Approximate values: calculated results with some random noise added.

Q: What is the approximate DFT (r2SCAN) upper bound on the 3D migration barrier for interstitial Cu diffusion in ZnO (P63mc, wurtzite, +1 charge state)? A: 1.58 eV.
If you need the bulk-to-interface segregation energy ΔE_seg (InP bulk reference) for a substitutional Zn impurity (Ga or In site) at the In0.5Ga0.5As/InP(001) interface (1.43×10¹⁴/cm²), approximate hybrid DFT (HSE06) gives -0.17 eV.
Method: approximate r2SCAN+rVV10; property: unrelaxed interfacial cleavage energy; structure: ZrSe2 monolayer contacted by Zn(10-10); value: about 0.71 J m⁻².
The entry for the V_{O}–Ta_{Zr} center in monoclinic ZrO2 records the approximate hybrid DFT (HSE06) ε(0/−) − Ev as about 5.4 eV.
The ε(0/−) − Ev obtained with approximate DFT (r2SCAN) for C on Si's site next to Ti on Si's site in beta-Si3N4 (P63/m) is about 2.73 eV.
The table lists the approximate DFT (r2SCAN) lowest energy found at a separation of 4.01 Å relative to the nearest-neighbor pair (charge state 0) for the V_{Ge}–V_{Ge} center in Ge-I (remark: v_Ge–v_Ge(0) may not be converged) as 0.99 eV.
[approximate DFT (r2SCAN)] The peak energy of the highest guest-atom jump for the W–vacancy pair moving on the Zr sublattice in ZrN (Fm-3m, rock-salt) (remark: The lowest form has the vacancy as far from the guest as the definition allows, so they may repel, and be kept together only by the definition) is about 4.09 eV.
In the approximate DFT (r2SCAN) description of As migration by the vacancy mechanism in TiSi2 (Fddd, C54, on Si's site, paired with a vacancy of Si), the upper bound on the 3D migration barrier is about 0.73 eV.
With approximate hybrid DFT (HSE06), the Ec − ε(+/0) for the F_{i}–N_{O} center in α-quartz SiO2 (P3221) (remark: N_O–F_i can rearrange into a lower defect) is 5.5 eV.
Property: binding energy Eb ((Cu_{Ga}–Ga_{As})⁻ formed from Cu_{Ga}⁻ + Ga_{As}⁰, energy cost of separating the pair); system: Cu on Ga's site next to Ga on As's site in zinc-blende GaAs (F-43m) (remark: Cu_Ga–Ga_As can rearrange into a lower defect); approximate DFT (r2SCAN) value: 0.83 eV.
